ML estimates for possibly hypothetical materials (not first-principles results)

SrSi2GeMo2O12 (C2/c) was studied in ML-r2SCAN+U and PBEsol+U, where its highest polar longitudinal frequency equals 1055 cm-1.